{"formula": "Ba2LaC10O3", "sg": "Pmmn", "xc": "ML-r2SCAN", "ΔE_f [eV/atom]": -1.13}
{"formula": "O4PtSn", "sg": "#109", "xc": "ML-r2SCAN, quasi-harmonic to first order", "direction-averaged linear expansion coefficient α_L(300 K) computed with the r2SCAN functional [ppm/°C]": 3.3}